Machine-learning estimates, not calculations

formula, space group, system, theory, remark, acceptor ionization energy (0/−1) [eV]
monoclinic hafnium oxide, "P21/c, no. 14", silicon substitutional on hafnium adjacent to a lithium substitutional on hafnium, estimated HSE06, shallow levels aren't counted, 1.13